{"compound": "Li2Tl5Ag3Mg2Hg2S14", "space_group": "C222", "system": "(100) surface", "method": "ML-DFT (r2SCAN)", "ionization potential [eV]": 5.76}
{"compound": "LiCrTe2", "space_group": "P-3m1", "system": "(0001) surface", "method": "ML-r2SCAN+rVV10", "ionization potential [eV]": 2.96}
{"compound": "C16H15N5O(110) surface", "space_group": "P-1", "method": "ML-r2SCAN+rVV10", "ionization potential [eV]": 5.39}
{"compound": "SrMgCu10Ge4O16", "space_group": "C2/m", "system": "(13-1) surface", "method": "ML-DFT (r2SCAN)", "ionization potential [eV]": 4.69}
{"compound": "Na3Mo2O7Cl(0001) surface", "space_group": "P6_3/mmc", "method": "ML-r2SCAN+rVV10", "ionization potential [eV]": 7.27}
{"compound": "Mg3In2Te6", "space_group": "R-3m", "system": "(0001) surface", "method": "ML-r2SCAN+rVV10", "ionization potential [eV]": 4.98}
{"compound": "LaCuNb2O7(112) surface", "space_group": "I-4m2", "method": "ML-DFT (r2SCAN)", "ionization potential [eV]": 4.73}
{"compound": "SrZn2P2(01-11) surface", "space_group": "P-3m1", "method": "ML-DFT (r2SCAN)", "ionization potential [eV]": 3.77}
{"compound": "Rb6BaPaSe16", "space_group": "P-1", "system": "(010) surface", "method": "ML-DFT (r2SCAN)", "ionization potential [eV]": 3.75}
{"compound": "Li2AcPuF8(101) surface", "space_group": "I-4", "method": "ML-DFT (r2SCAN)", "ionization potential [eV]": 3.99}
{"compound": "Ba2Ge(001) surface", "space_group": "Pnma", "method": "ML-DFT (r2SCAN)", "ionization potential [eV]": 1.93}
{"compound": "ZnInAlTe4(100) surface", "space_group": "I-4", "method": "ML-DFT (r2SCAN)", "ionization potential [eV]": 5.52}